Estimated by a model fitted to DFT

{"compound": "LaRu2(110) (Fd-3m)/scandium arsenide (100) (Fm-3m) stack", "method": "estimated r2SCAN+rVV10", "work of separation W_sep [J/m^2]": 2.28}